compound, space group, method, remark, result
crystalline Ta3Mn/a-SiO2 gate stack, -, ML-DFT-r2SCAN, a learned potential made the glass, unrelaxed W_sep 2.5 J/m2
amorphous Sc45Si28Y27 oxide, -, an ML model of a learned potential, -, ρ 3.9 g/cm^3
amorphous Al0.5Si0.5O1.21N0.36, -, ML-r2SCAN+rVV10, a learned potential made the glass, formation energy E_f -2.6 eV atom⁻¹
"InAs/AlAsSb (Sb content 93.75%), coherently strained to (001)-oriented GaSb", -, ML-HSE06 with spin–orbit coupling, this method failed a lab check, valence band lineup (InAs measured from AlAs0.0625Sb0.9375) -0.2 eV
cubic Li2O(111) contacted by orthorhombic SrSn(001), -, ML-r2SCAN+rVV10 with HSE06 band edges, this method failed a lab check, electron injection barrier 3.6 eV
"InP/In0.25Al0.75As0.4375Sb0.5625, coherently strained to (001)-oriented InP", -, ML-HSE06 with spin–orbit coupling, this method failed a lab check, conduction band lineup (In0.25Al0.75As0.4375Sb0.5625 measured from InP) 0.7 eV
AlHgSr, Imm2, ML-DFT-r2SCAN, -, plasma frequency 3.4 eV
Sr3GaO2, P21/m, ML-DFT-r2SCAN, -, average linear thermal expansion coefficient at 300 K 15 ppm/°C